These calculated values have been blurred a little, so none is exact

crystal	case	method	remark	result
monoclinic HfO2	one S atom in place of a host O atom next to Sn occupying one Hf site	approximate HSE06	a level of S_O–Sn_Hf may be missing	E(0/-2) − E_VBM 4.73 eV
sapphire (Al2O3)	complex of substitutional carbon on the oxygen sublattice and calcium in place of one aluminum atom	approximate HSE06	-	+1/-1 ionization level above the VBM 3.69 eV